Machine-learning estimates, not calculations

Calculations on RhTe(10-10)/Mg2Si(110) with surrogate r2SCAN+rVV10 (remark: this method failed a lab check: work of separation) yield an interfacial work of separation of 1.17 J m⁻².
With surrogate r2SCAN+rVV10, we obtain for Cmcm TaB(111) on F-43m AlSb(110) (remark: this method failed a lab check: work of separation) an interfacial work of separation of 2.14 J m⁻².
With surrogate r2SCAN+rVV10, we obtain for W(110) on MgF2(100) (rutile structure) (remark: this method failed a lab check: a work of adhesion's change between two substrates) an interfacial work of separation of 0.65 J m⁻².
With surrogate r2SCAN+rVV10, we obtain for Fe(100)/V3Si(100) an interfacial work of separation of 4.46 J m⁻².
Calculations on Pt(110)/In2Ge2O7(010) with surrogate r2SCAN+rVV10 (remark: this method failed a lab check: work of separation) yield an interfacial work of separation of 1.7 J m⁻².
With surrogate r2SCAN+rVV10, we obtain for Ba3SnO(100)/Fe4N(100) an interfacial work of separation of 1.85 J m⁻².
Calculations on Fm-3m Ni(110) on Pnma LaYO3(001) with surrogate r2SCAN+rVV10 (remark: this method failed a lab check: work of separation) yield an interfacial work of separation of 2.16 J m⁻².
Calculations on Co2AlSi2(01-11)/CeO2(111) with surrogate r2SCAN+rVV10 (remark: this method failed a lab check: work of separation) yield an interfacial work of separation of 1.63 J m⁻².
Calculations on NbPd3(001)/CrO2(100) with surrogate r2SCAN+rVV10 yield an interfacial work of separation of 3.15 J m⁻².
With surrogate r2SCAN+rVV10, we obtain for CoAl(110)/Zr5Al3C(10-10) an interfacial work of separation of 3.68 J m⁻².
With surrogate r2SCAN+rVV10, we obtain for a film of Ce(001) on Mo-ended Mo3Si(110) (remark: this method has passed no lab check, and failed one on pairs that react) an interfacial work of separation of 3.86 J m⁻².
With surrogate r2SCAN+rVV10, we obtain for Hf5Al3N(10-10)/Na2S(110) (remark: this method failed a lab check: work of separation) an interfacial work of separation of 1.03 J m⁻².
With surrogate r2SCAN+rVV10, we obtain for β-Co(110)/AlP(111)B (remark: this method failed a lab check: work of separation) an interfacial work of separation of 3.29 J m⁻².
Calculations on YNbO4(010)/La2O2Te(101) with surrogate r2SCAN+rVV10 yield an interfacial work of separation of 0.61 J m⁻².
Calculations on RhSi(100)/KH(100) with surrogate r2SCAN+rVV10 (remark: this method failed a lab check: work of separation) yield an interfacial work of separation of 1.13 J m⁻².
With surrogate r2SCAN+rVV10, we obtain for LaS(100)/Mo2N(100) an interfacial work of separation of 1.69 J m⁻².
Calculations on Fm-3m LaSe(100) on R-3m As(0001) with surrogate r2SCAN+rVV10 yield an interfacial work of separation of 0.9 J m⁻².
Calculations on Pd7Se4(010)/Ba2NF(01-12) with surrogate r2SCAN+rVV10 (remark: this method failed a lab check: work of separation) yield an interfacial work of separation of 1.42 J m⁻².
With surrogate r2SCAN+rVV10, we obtain for HfW2(111)/Li3Sb(110) (remark: this method failed a lab check: work of separation) an interfacial work of separation of 2.29 J m⁻².
With surrogate r2SCAN+rVV10, we obtain for CuAlTe2(001)/SrMg2As2(10-11) an interfacial work of separation of 0.36 J m⁻².
Calculations on WTe2(001)/Ni(110) with surrogate r2SCAN+rVV10 yield an interfacial work of separation of 1.7 J m⁻².
Calculations on Ta2C(0001)/ZrS(001) with surrogate r2SCAN+rVV10 yield an interfacial work of separation of 2.52 J m⁻².
Calculations on FePt(101)/LuN(100) with surrogate r2SCAN+rVV10 (remark: this method failed a lab check: work of separation) yield an interfacial work of separation of 1.66 J m⁻².
Calculations on KI(100)/AlF3(01-12) with surrogate r2SCAN+rVV10 yield an interfacial work of separation of 0.4 J m⁻².
With surrogate r2SCAN+rVV10, we obtain for PtCoO2(11-20)/Nb3Se4(11-20) an interfacial work of separation of 1.26 J m⁻².
With surrogate r2SCAN+rVV10, we obtain for LaZn(111)/Ti(10-10) an interfacial work of separation of 2.91 J m⁻².
With surrogate r2SCAN+rVV10, we obtain for RuB2(110)/Si3Ge(112) [diamond structure (110)] (remark: this method failed a lab check: work of separation) an interfacial work of separation of 3.06 J m⁻².
With surrogate r2SCAN+rVV10, we obtain for hexagonal BN(0001)/BaAgSb(0001) an interfacial work of separation of 0.32 J m⁻².
With surrogate r2SCAN+rVV10, we obtain for V3Ge(110)/LuMg(111) an interfacial work of separation of 3.29 J m⁻².
Calculations on PdGa(100)/Ti(0001) with surrogate r2SCAN+rVV10 yield an interfacial work of separation of 3.65 J m⁻².
With surrogate r2SCAN+rVV10, we obtain for Cu(111) on HfO2(110) (polar orthorhombic hafnia structure) (remark: this method failed a lab check: a work of adhesion's change between two substrates) an interfacial work of separation of 1.36 J m⁻².
Calculations on Nb4N5(001)/V3B4(001) with surrogate r2SCAN+rVV10 yield an interfacial work of separation of 2.96 J m⁻².